Rough figures, taken from calculations and perturbed at random

| crystal | space group | case | method | remark | result |
|---|---|---|---|---|---|
| 4H-SiC | - | vacant Si site next to As on the Si sublattice | approximate HSE06 | As_Si–v_Si can rearrange into a lower defect | ε(-1/-2) referenced to the valence band edge 2.08 eV |
| β-Ga2O3 | - | first-neighbour pair formed by one Cl atom in place of a host O atom and the S_O substitutional defect | approximate HSE06 | - | +3/+1 charge-state transition energy above the VBM 1.11 eV |
| HfO2 | Pca21 | complex of a La atom occupying a Hf site and a N_O substitution | approximate HSE06 | - | E(0/-2) − E_VBM 2.43 eV |
| Hf0.5Zr0.5O2 in hafnia's polar orthorhombic form, with Hf and Zr in alternate (001) planes | - | W replacing a Hf atom beside Mg at a Hf site | approximate HSE06 | the host may rearrange around Mg_Hf–W_Hf(+3); the host may rearrange around Mg_Hf–W_Hf(+2) | thermodynamic charge transition level (+3/+2) from the valence band 1.17 eV |